Estimates only: a machine-learned model predicted what each named method would give, and no value below is a calculation or measurement. Some random noise has been added.

[estimated hybrid DFT (HSE06)] The pairing energy (neutral pair from neutral constituents, > 0 is attractive) for the S_{i}–Li_{Zr} complex in baddeleyite (ZrO2) is 3.7 eV.
Checked the estimated DFT (r2SCAN) relaxed adhesion energy (work per area to split the interface, minimized over which surface keeps the impurity) for the Ag(001)/rutile-type GeO2(100) interface with chlorine at 0.90 monolayer coverage (remark: not checked against measurements) and got 0.02 J/m^2.
If estimated DFT (r2SCAN) is used for nitrogen occupying one Si site at the interface that Si(110) forms with Ta (remark: an idealized interface), the resulting segregation energy (final minus initial energy as the dopant leaves the semiconductor interior for the best interface site) is -3.9 eV.
The work of adhesion (energy per area to part the interface into relaxed surfaces, leaving the impurity where the energy is lower) obtained with estimated DFT (r2SCAN) for an overlayer of TiN(001) on Al-ended V2AlC(0001) with 4.6 hydrogen atoms per square nanometre at the buried interface (remark: not checked against measurements) is about 0.7 J/m^2.
Entry for indium at a site normally held by Si at the plane of contact between Zr2Cu (relaxed from COD 1524981) and Si(111) (remark: an idealized interface): estimated DFT (r2SCAN) dopant segregation energy = about -1.4 eV.
Note on a N–H defect pair (Nᵢ–Hᵢ) in Al1 As1: association energy (neutral defects, energy cost of separating the pair) with estimated hybrid DFT (HSE06) is 3.2 eV.
For the hafnium–platinum complex (HfSi–PtSi) in silicon, the binding energy (> 0 is attractive) for neutral pair from neutral constituents at the estimated hybrid DFT (HSE06) level of theory is 1.52 eV.
Q: What is the estimated r2SCAN+rVV10 work of separation (relaxed separated slabs minus the joined interface, per unit area, with the impurity on its preferred side) for the Cu3Au(111)/IrO2(110) interface with 8.3e14 atoms/cm² of fluorine (remark: this method has passed no lab check, and failed one on pairs that react)? A: 1.67 J/m^2.
The estimated DFT (r2SCAN) prediction for the energy of segregation (dopant at the optimal interface site minus dopant in the semiconductor) of one vanadium atom in an interstitial position at the interface of Si(100) with an overlayer of Hf (hcp) (remark: an idealized interface) is about -2.3 eV.
With exchange and correlation described by estimated hybrid DFT (HSE06), the binding energy of the complex (isolated defects minus complex) for neutral pair from neutral constituents for the Scᵢ-Cr_Ti associate in rutile (titanium dioxide) is 2.48 eV.
For a system consisting of the titanium-tungsten pair (Ti_i–W_i) in aluminum nitride, the estimated hybrid DFT (HSE06) binding energy (positive if they attract) (between neutral defects) is 2.1 eV.
Evaluating the binding energy E_b for neutral pair from neutral constituents (energy cost of separating the pair) for the Zn self-interstitial next to O-site F in OZn with estimated hybrid DFT (HSE06) gives -0.04 eV.
For the tungsten–molybdenum complex (W_i–Mo_i) in B3 AlAs, the estimated hybrid DFT (HSE06) pair binding energy (neutral defects, positive if bound) is 0.8 eV.
The estimated r2SCAN+rVV10 number for the relaxed adhesion energy (work per area to split the interface, minimized over which surface keeps the impurity) of Pb(111) bonded to Hf-ended HfB2(0001) with 5.2 chlorine atoms per square nanometre in between (remark: this method has passed no lab check, and failed one on pairs that react) is 0.76 J/m^2.
The estimated DFT (r2SCAN) prediction for the interface segregation energy (lowest-energy interface site minus semiconductor bulk site) of iron at an interstitial site at the interface of a-Al0.6Nd0.4O1.5 on Si(100) (remark: an idealized interface; a learned potential made the glass) is about -0.4 eV.
What does estimated hybrid DFT (HSE06) give for the pairing energy (positive means attraction) for neutral defects of a substitutional bismuth impurity paired with a substitutional zirconium impurity (Bi_Si–Zr_Si) in diamond cubic Si? 1.66 eV.
For the association energy (neutral pair from neutral constituents, > 0 is attractive) for the niobium-niobium pair (Nb_{Sn}–Nb_{Sn}) in rutile tin(IV) oxide, the estimated hybrid DFT (HSE06) value is 0.07 eV.
